Estimates, from a fitted model

Columns: ML-estimated Vickers hardness H_V [gigapascals]; ML-estimated atomic volume [Å^3]
Mn4Co2O, 6.3 12.0
C3NiWZr, 17.0 10.6
SrSe0.3S0.7, 2.17 28
BaPrCuSe3, 2.19 27
TiZn0.6In2.4, 2.75 20
Ag2CuGeS4, 2.09 21
SrGdS3Ag, 2.14 23
MgGe0.15Si0.85S3, 3.65 20